Surrogate-model predictions

When La on Hf's site next to interstitial Fe in monoclinic HfO2 in P21/c is calculated with ML-predicted HSE06 hybrid DFT (remark: shallow levels aren't counted), the charge-state transition level (-2/-3) referenced to the VBM is 5.64 eV.